Surrogate-model predictions

Q: What does estimated HSE06 give for the Na interstitial paired with the Si_Hf substitutional defect at nearest-neighbour distance in monoclinic HfO2?
A: The energy lowering upon pairing, Si_Hf(-1) + Na_i(+1) → Si_Hf–Na_i(0) is 1.07 eV.

Q: What does ML-estimated HSE06 give for the Nb_Si-F_i complex in α-quartz SiO2?
A: The stabilization energy of the pair in Nb_Si(+1) + F_i(0) → Nb_Si–F_i(+1) is 0.61 eV.

Q: What does ML-estimated HSE06 give for the 1NN complex of interstitial N with substitutional Hf on the In site in CuAu-I ordered InGaAs2 [P-4m2] (an ordered alloy)?
A: The binding energy associated with Hf_In(+1) + N_i(-1) → Hf_In–N_i(0) is 0.93 eV.

Q: What does surrogate HSE06 give for the 1NN complex of a single Na atom replacing B with the O_i defect in h-BN?
A: The complex binding energy, Na_B(0) + O_i(+1) → Na_B–O_i(+1) is 2.76 eV.

Task: estimate the surrogate HSE06 result for one Zn atom in place of a host Be atom and an extra Na atom between lattice sites on neighbouring sites in wurtzite BeO.
Answer: binding energy (positive if they attract) (between neutral defects) 1.2 eV

Task: estimate the ML-predicted r2SCAN result for the +1 state of Ni on interstitial sites in HfSiO4 [I41/amd] (zircon-type).
Answer: kinetic barrier to long-range diffusion 0.47 eV

Task: estimate the ML-predicted HSE06 result for a complex of an extra, interstitial nitrogen atom and an extra, interstitial nitrogen atom in monoclinic ZrO2.
Answer: charge-conserving binding energy for N_i(+1) + N_i(+1) → N_i–N_i(+2) 1.78 eV

Task: estimate the ML-estimated HSE06 result for the Y_Ga substitutional defect paired with substitutional C on the N site at nearest-neighbour distance in wurtzite GaN [P63mc].
Answer: pair binding energy at total charge -1 -0.43 eV

Q: What does surrogate HSE06 give for a germanium atom occupying a gallium site beside beryllium at a gallium site in zinc-blende GaAs?
A: The binding energy, neutral complex from neutral partners is 1.62 eV.

Task: estimate the ML-r2SCAN result for substitutional C on the Mg sublattice diffusing with a Mg vacancy [0] in rock-salt MgO.
Answer: hopping barrier for long-range diffusion 2.65 eV

Q: What does ML-HSE06 give for a Cl atom occupying an O site next to a S atom occupying an O site in rutile TiO2 [P42/mnm] (remark: shallow levels aren't counted)?
A: The depth of the +7/+5 level below the CBM is 2.31 eV.

Q: What does ML-estimated HSE06 give for the 1NN complex of Au occupying one Si site with Mg at a site normally held by Si in Si-I?
A: The binding energy at E_F = the conduction band's bottom is 0.97 eV.

Task: estimate the ML-HSE06 result for Cl occupying one N site as a nearest neighbour of the As-on-Al substitution in w-AlN (remark: shallow levels aren't counted).
Answer: ε(0/-2) − E_V 5.13 eV

Task: estimate the surrogate HSE06 result for the nearest-neighbour pair of I on the S sublattice and the Mg-on-W substitution in 2H-WS2 [P63/mmc] (remark: shallow levels aren't counted).
Answer: position of the 0/-1 level above the VBM 0.22 eV

Q: What does surrogate HSE06 give for the nearest-neighbour configuration of a single N atom replacing O and the Ti_In substitutional defect in bixbyite In2O3 (remark: shallow levels aren't counted)?
A: The depth of the +2/0 level below the CBM is 1.08 eV.

Task: estimate the ML-r2SCAN result for mobile interstitial Ge in charge state 0 in GaP [F-43m] (zinc-blende).
Answer: activation energy for migration 0.8 eV

Task: estimate the ML-estimated HSE06 result for the I_P-Co_i pair in zinc-blende InP.
Answer: binding energy (positive if they attract) (between neutral defects) 0.12 eV

Q: What does ML-predicted HSE06 give for the first-neighbour pair formed by O on the Ge sublattice and Ga substituting for Si in zinc-blende SiGe (an ordered alloy) (remark: shallow levels aren't counted)?
A: The (0/-1) level measured from the valence band maximum is 0.8 eV.

Task: estimate the ML-HSE06 result for Ti substituting for Ge paired with N on the O sublattice at nearest-neighbour distance in alpha-quartz GeO2 (remark: shallow levels aren't counted).
Answer: 0/-1 thermodynamic level (from VBM) 3.42 eV

Task: estimate the estimated HSE06 result for the 1NN complex of the C interstitial with the S-on-Ge substitution in germanium.
Answer: binding energy (positive if they attract) (between neutral defects) 2.15 eV

Task: estimate the surrogate HSE06 result for mobile interstitial Pt in the +2 charge state in rhombohedral YOF.
Answer: rate-limiting migration barrier 1.91 eV

Task: estimate the estimated HSE06 result for a carbon interstitial paired with interstitial hydrogen in zinc-blende CdTe [F-43m].
Answer: pair binding energy (C_i(0) + H_i(+1) → C_i–H_i(+1)) 0.98 eV

Q: What does estimated HSE06 give for S on C's site next to interstitial Cl in C [Fd-3m] (remark: shallow levels aren't counted)?
A: The thermodynamic +3/+2 level above the valence band is 0.18 eV.

Task: estimate the estimated HSE06 result for the Si_Al-Fe_i complex in corundum (Al2O3) (remark: shallow levels aren't counted).
Answer: transition level above valence band (+3/+2) 2.71 eV

Q: What does ML-estimated HSE06 give for B on C's site next to Mn on C's site in 4H-SiC [P63mc] (remark: shallow levels aren't counted)?
A: The ε(-1/-2) above the valence band maximum is 2.73 eV.

Task: estimate the surrogate HSE06 result for a vacancy of O next to interstitial Cu in orthorhombic Si2N2O.
Answer: complex binding energy for total charge -1 2.08 eV

Q: What does surrogate r2SCAN give for As on interstitial sites in charge state 0 in zinc-blende ZnTe?
A: The migration barrier is 0.44 eV.

Task: estimate the estimated HSE06 result for the first-neighbour pair formed by the Co_i defect and the Y-on-Ca substitution in cubic CaF2.
Answer: binding energy of the complex formed via Y_Ca(+1) + Co_i(-1) → Y_Ca–Co_i(0) 1.05 eV

Q: What does ML-predicted HSE06 give for the Te_O substitutional defect and a single Mn interstitial side by side in hexagonal La2O3 [P-3m1] (remark: shallow levels aren't counted)?
A: The transition level above valence band (+5/+3) is 1.42 eV.

Q: What does surrogate HSE06 give for an extra H atom between lattice sites and the La_Zn substitutional defect on neighbouring sites in wurtzite ZnO (remark: shallow levels aren't counted)?
A: The CBM-referenced depth of ε(+2/0) is 0.08 eV.

Q: What does ML-predicted r2SCAN give for the Br interstitial in the -1 charge state in SnO2 [P42/mnm] (rutile)?
A: The migration barrier is 0.39 eV.

Task: estimate the ML-estimated HSE06 result for one Hf atom in an interstitial position adjacent to N on the O sublattice in HfZrO4 [Pc] (an ordered alloy).
Answer: reaction energy gain for N_O(+1) + Hf_i(+4) → N_O–Hf_i(+5) 0.07 eV